Surrogate-model predictions

{"compound": "monoclinic HfO₂", "space_group": "P2₁/c", "system": "interstitial Ni atom paired with substitutional Mg on the Hf site", "method": "ML-predicted HSE06", "remark": "shallow levels aren't counted", "(1+/0) donor level above the valence band [eV]": 1.79}
{"compound": "4H-SiC", "space_group": "P63mc", "system": "Ga on Si's site next to interstitial Mn", "method": "ML-HSE06", "remark": "shallow levels aren't counted", "(1+/0) donor level above the valence band [eV]": 1.67}